crystal; theory; remark; CBO (Ba0.5Sr0.5Zr0.75Sn0.25O3 relative to BaTiO3) [eV]
BaTiO3/Ba0.5Sr0.5Zr0.75Sn0.25O3 interface, pseudomorphic on SrHf0.75Ti0.25O3(001); an ML model of a dielectric-dependent hybrid with spin–orbit coupling; this method failed a lab check; 2.12